Neural-network predictions for known or invented materials:

[ML-r2SCAN] Y₂FeCoSi₄ [Amm2]: bulk resistivity at room temperature = 45.8 μΩ·cm
[ML-PBEsol+SOC] NbGe₆ [P1̄]: bulk resistivity at room temperature = 59 μΩ·cm
[ML-r2SCAN] Ag₃MgIn [P1̄]: bulk resistivity at room temperature = 8.2 μΩ·cm
[ML-PBEsol] Na₂Ba₂MgHfZr₃O₈ [P3m1]: bulk resistivity at room temperature = 37.5 μΩ·cm
[ML-r2SCAN] Ag₂Si [Fm3̄m]: bulk resistivity at room temperature = 9.0 μΩ·cm
[ML-r2SCAN] ZrBe3 [Pmmn]: bulk resistivity at room temperature = 27.6 μΩ·cm
[ML-r2SCAN] HfZr₂TaC₃N [P3̄m1]: bulk resistivity at room temperature = 21.6 μΩ·cm
[ML-PBEsol] Sr₃Ru₄Si₁₂ [Cmce]: bulk resistivity at room temperature = 116 μΩ·cm
[ML-r2SCAN] Ni2MnS3 [Imm2]: bulk resistivity at room temperature = 50 μΩ·cm
[ML-r2SCAN] K3Ba12Bi4O18 [I-42m]: bulk resistivity at room temperature = 99 μΩ·cm
[ML-r2SCAN] TlAg₇ [P2₁/m]: bulk resistivity at room temperature = 5.8 μΩ·cm
[ML-r2SCAN] BaIrSi [P2₁3]: bulk resistivity at room temperature = 54 μΩ·cm
[ML-r2SCAN] AlZn₂ [I4₁/amd]: bulk resistivity at room temperature = 6.1 μΩ·cm
[ML-PBEsol+SOC] Y₂AlGe [Amm2]: bulk resistivity at room temperature = 40.8 μΩ·cm
[ML-PBEsol] TbMgIr₄ [F4̄3m]: bulk resistivity at room temperature = 84 μΩ·cm
[ML-PBEsol] Y₁₀Zn₃Sn₃Ir₂ [P3̄m1]: bulk resistivity at room temperature = 117 μΩ·cm
[ML-r2SCAN] PrZn [P6₃/mmc]: bulk resistivity at room temperature = 101 μΩ·cm
[ML-PBEsol+SOC] CuInSn₂SiN₄ [R3m]: bulk resistivity at room temperature = 37.3 μΩ·cm
[ML-r2SCAN] PaZrFe₄ [R3m]: bulk resistivity at room temperature = 39.6 μΩ·cm
[ML-PBEsol+SOC] SrRhAl₆ [P4/mmm]: bulk resistivity at room temperature = 14.9 μΩ·cm
[ML-PBEsol+SOC] La6Cu6Se4S3 [R-3m]: bulk resistivity at room temperature = 71 μΩ·cm
[ML-r2SCAN] Sc2Zr3H4S2 [I4/mmm]: bulk resistivity at room temperature = 37.1 μΩ·cm
[ML-r2SCAN] HfCu5SnGe3 [I-4m2]: bulk resistivity at room temperature = 22.6 μΩ·cm
[ML-r2SCAN] MgHfGa₂ [P4/mmm]: bulk resistivity at room temperature = 10.0 μΩ·cm
[ML-r2SCAN] BaAuSi [P6̄m2]: bulk resistivity at room temperature = 46 μΩ·cm
[ML-r2SCAN] La₃Cu₁₄Ni₃Ge₁₅ [I4mm]: bulk resistivity at room temperature = 29.1 μΩ·cm
[ML-PBEsol+SOC] La₂YAl₂Pt₈Au₅ [P6̄2m]: bulk resistivity at room temperature = 32.0 μΩ·cm
[ML-PBEsol+SOC] GaRh₃ [I4/mmm]: bulk resistivity at room temperature = 39.0 μΩ·cm
[ML-PBEsol] Al₃Zn₇Ga₃Ru₃ [P1]: bulk resistivity at room temperature = 43.0 μΩ·cm
[ML-r2SCAN] Y₂Mn₅B₄ [Cmmm]: bulk resistivity at room temperature = 59 μΩ·cm
[ML-r2SCAN] Tb₂Ni₂Ti [Immm]: bulk resistivity at room temperature = 67 μΩ·cm
[ML-r2SCAN] Sr₄La₄MgSi₃ [Imm2]: bulk resistivity at room temperature = 199 μΩ·cm